Machine-learning estimates, not calculations

Pm-3n Nb3Te(100) on Fd-3m La2Sn2O7(100) by surrogate r2SCAN+rVV10 (remark: this method failed a lab check: work of separation) → ideal work of separation (W_sep) 3.4 J/m^2
Re (0001)/Si-ended Mo3Si (110) by surrogate r2SCAN+rVV10 (remark: this method has passed no lab check, and failed one on pairs that react) → separation work 4.8 J/m^2
KI (110) [Fm-3m]/WSe2 (0001) [P63/mmc] by surrogate r2SCAN+rVV10 → ideal work of separation (W_sep) 0.2 J/m^2
Sr (001)/Ni2Si (100) by surrogate r2SCAN+rVV10 (remark: this method has passed no lab check, and failed one on pairs that react) → separation work 2.1 J/m^2
Hf (0001) [P63/mmc]/Ge (110) [Fd-3m] by surrogate r2SCAN+rVV10 (remark: this method failed a lab check: work of separation) → ideal work of separation (W_sep) 3.3 J/m^2
Pm-3m RuAl(110) on I4/mmm Bi2O2Te(103) by surrogate r2SCAN+rVV10 (remark: this method failed a lab check: work of separation) → ideal work of separation (W_sep) 2 J/m^2
CaMg2As2 (10-11) [P-3m1]/Sr2NI (10-14) [R-3m] by surrogate r2SCAN+rVV10 → ideal work of separation (W_sep) 0.8 J/m^2
Sn (101) [I41/amd]/Nb (100) [Im-3m] by surrogate r2SCAN+rVV10 → ideal work of separation (W_sep) 3.3 J/m^2
Pnma PdGe(011) on P63/mmc Ti2GaC(0001) by surrogate r2SCAN+rVV10 → ideal work of separation (W_sep) 3.7 J/m^2
Ni2Si (001) [Pnma]/ZrSiSe (001) [P4/nmm] by surrogate r2SCAN+rVV10 → ideal work of separation (W_sep) 1.2 J/m^2
I4/m Ta4N5(001) on P-62m Pd2Ge(10-10) by surrogate r2SCAN+rVV10 → ideal work of separation (W_sep) 2.3 J/m^2
CaZn2As2 (10-11) [P-3m1]/CuPN2 (110) [I-42d] by surrogate r2SCAN+rVV10 → ideal work of separation (W_sep) 0.9 J/m^2